| crystal | symmetry | functional | predicted band gap [eV] |
|---|---|---|---|
| Zr₄RuZn₃ | P4/mmm | ML-r2SCAN meta-GGA | 0.00 |
| Sr2Pt3Zn4Sn | P-4m2 | ML-r2SCAN meta-GGA | 0.00 |